Surrogate-model predictions

| compound | method | work of separation [J/m²] |
|---|---|---|
| V$_3$Ge(100) (Pm-3n) with a Ti$_5$Si$_4$(101) (P4$_1$2$_1$2) overlayer | ML-predicted r2SCAN+rVV10 | 3.89 |